ML estimates for materials that may not exist (not first-principles results):

Calculations on Fe5Ta6 (No. 71) with ML-r2SCAN yield a spectral reflectance R(λ) at 633 nm of 57 %.
With ML-r2SCAN, we obtain for SrYPd2As2 (F-43m) a spectral reflectance R(λ) at 633 nm of 35 %.